Ca2 F18 Sc3 Sr1 V3 (P-42m); ML-HSE06; estimated band gap Eg: 2.56 eV